interface of InAs with Ga0.125In0.875P, coherently strained to (001)-oriented In0.125Al0.875Sb by ML-HSE06 + spin-orbit coupling (remark: this method failed a lab check) → valence band lineup (InAs measured from In0.875Ga0.125P) 0.1 eV
glassy Ge39As3Te52S6 by ML-DFT-HSE06 (remark: a learned potential made the glass) → estimated band gap (tail states excluded) 1.3 eV
a-SiO2/(Ba,Ta)Ox/a-HfO2 (interlayer with Ba:Ta = 50:50 and 10.9×10¹⁴ cations cm⁻²) by ML-DFT-r2SCAN (remark: a learned potential made the glass; this method failed a lab check; the HfO2 is largely crystalline) → Vth change -0.78 V
La2GaN3 (Pnma) by ML-DFT-HSE06 → estimated band gap 1.9 eV